Output of a DFT surrogate for known or invented materials.

| compound | space group | method | stiffness coefficient c<sub>13</sub> [GPa] |
|---|---|---|---|
| Ca2ZnSb2 | Pm | ML-r2SCAN | 24 |
| tetragonal Ag1 La7 Pd2 Pt1 Y1 | No. 123 | ML-r2SCAN | 35 |
| monoclinic S8 Sn2 Ti3 | No. 12 | ML-r2SCAN | 29 |
| tetragonal As5 Co5 Nb4 | No. 82 | ML-r2SCAN | 115 |
| monoclinic Ba2 F5 N4 Ti3 | No. 15 | ML-r2SCAN | 60 |
| hexagonal Al3 Au1 Mg2 Zr3 | No. 189 | ML-r2SCAN | 78 |
| orthorhombic Al6 Ba2 Cr4 Er1 O11 | No. 65 | ML-r2SCAN | 68 |
| tetragonal Si1 Zr3 | No. 139 | ML-r2SCAN | 85 |
| NiIrTe6 | R-3 | ML-r²SCAN+rVV10 | 42 |
| triclinic Ni4 O16 Pd2 Pm2 Zn1 | No. 2 | ML-r²SCAN+U | 95 |
| rhombohedral Co1 La2 Sb2 Sc2 | No. 161 | ML-r²SCAN+rVV10 | 41 |
| SiF4 | I4/mmm | ML-r²SCAN+rVV10 | 10 |
| orthorhombic Ca1 I2 O4 | No. 62 | ML-r²SCAN+rVV10 | 24 |
| orthorhombic As4 In4 O9 Rb6 Sn3 | No. 62 | ML-r2SCAN | 22 |
| orthorhombic Hf4 Mn6 Rh5 Ti1 | No. 47 | ML-r2SCAN | 101 |
| tetragonal Co2 Pd4 Rh1 Sb1 | No. 115 | ML-r2SCAN | 151 |
| orthorhombic O14 Se2 Sr1 Te8 | No. 19 | ML-r²SCAN+rVV10 | 19 |
| triclinic B6 C4 Fe15 Nb7 Zr8 | No. 2 | ML-r2SCAN | 102 |
| monoclinic Pd2 Pt8 Sc17 Y6 Zn1 | No. 12 | ML-r2SCAN | 66 |
| Sc4SePd4 | C2/m | ML-r2SCAN | 81 |
| triclinic As1 Cd1 Pd5 Ru2 V1 | No. 1 | ML-r2SCAN | 136 |
| monoclinic Be2 Ga6 K1 O18 P3 | No. 9 | ML-r2SCAN | 43 |
| TiLa3 | R-3m | ML-r2SCAN | 16 |
| Cr3BiTe2 | Immm | ML-r²SCAN+rVV10 | 42 |
| orthorhombic Cr1 Ir5 Mo2 | No. 38 | ML-r2SCAN | 179 |
| rhombohedral Np1 Rh1 Te2 | No. 166 | ML-r2SCAN | 49 |
| tetragonal C1 Dy1 Ni2 Pt2 | No. 139 | ML-r2SCAN | 139 |
| orthorhombic B1 Mg1 Y1 | No. 59 | ML-r2SCAN | 33 |
| tetragonal Ba1 Cu6 Ir1 | No. 123 | ML-r2SCAN | 63 |
| NaBCF6 | P21/c | ML-r2SCAN | 11 |
| orthorhombic K1 La1 O4 Ti1 | No. 62 | ML-r2SCAN | 51 |
| monoclinic Nb1 Pt2 | No. 12 | ML-r2SCAN | 173 |